ML estimates for known or invented materials (not calculations):

[ML-r²SCAN+U and HSE06] Y₂NiPtO₆ (space group P2₁/c): electronic part of the relative permittivity (εel) = 5.09
[ML-r²SCAN+rVV10] 2L-La₂PBr₂ (remark: this method failed a lab check): W_sep = 0.203 J m⁻²